About these data: all values are estimated by a machine-learned model of the named method and are neither calculated nor measured. Some random noise has been added.

Turning to the C-Pd pair (C_{Si}–Pd_{Si}) in zinc blende Si0.5Ge0.5 (F-43m, an ordered alloy), the ML-estimated hybrid DFT (HSE06) binding energy (positive if they attract) (between neutral defects) amounts to 0.35 eV.
System: a Fe_i-B_Si pair in zinc blende SiGe (ordered alloy structure); functional: ML-estimated hybrid DFT (HSE06); Eb for neutral pair from neutral constituents (positive = bound): about 1.64 eV.
Entry for a dopant-vacancy complex of composition Zn3V in diamond-cubic Ge: ML-estimated hybrid DFT (HSE06) total binding energy (fully separated minus clustered, neutral charge states throughout) = 3.2 eV.
Method: ML-estimated hybrid DFT (HSE06); property: pair binding energy (neutral defects, isolated defects minus complex); structure: the O_i-Al_Ge complex in Ge; value: 1.0 eV.
The incremental interstitial binding energy obtained with ML-estimated hybrid DFT (HSE06) for the complex formed when one Ru atom in an interstitial position joins the SeV complex in diamond cubic Si (Fd-3m) (remark: all defects neutral) is 3.4 eV.
The value we adopt for the ML-estimated hybrid DFT (HSE06) binding energy (positive if they attract) (between neutral defects) of the Cu_i-S_i complex in Si is about 1.0 eV.
If you need the cluster binding energy (isolated neutral vacancy and dopants minus the neutral cluster) for a single Al2Te2V defect in Si, ML-estimated hybrid DFT (HSE06) gives 7.6 eV.
Within the ML-estimated hybrid DFT (HSE06) approximation, the total binding energy (neutral cluster relative to all its separate neutral parts, positive if bound) for a dopant-vacancy complex of composition GaC3V in germanium takes the value about 0.8 eV.
The entry for a Nb substitutional on Si adjacent to an Au substitutional on Si in zincblende Si$_{0.5}$Ge$_{0.5}$ (ordered alloy phase) records the ML-estimated hybrid DFT (HSE06) binding energy (positive if they attract) (between neutral defects) as 1.0 eV.
